Estimates from a network trained on simulations for possibly hypothetical materials (not simulated directly).

We ran ML-r²SCAN+rVV10 on the Mg(10-10)/ML GeS junction and found that its rigid work of separation is 0.78 J m-2.
We ran ML-GW (G0W0 from r²SCAN) on copper orthoborate (Pnnm, orthorhombic) and found that its estimated band gap is 2.71 eV.